Surrogate-model predictions

cubic InTe(100) on top of tetragonal NbIr(101)
functional: surrogate r²SCAN+rVV10
ideal work of separation (W$_{sep}$): 1.88 J/m2

tetragonal CuAu(110) on top of cubic Cr(100)
functional: surrogate r²SCAN+rVV10
ideal work of separation (W$_{sep}$): 2.99 J/m2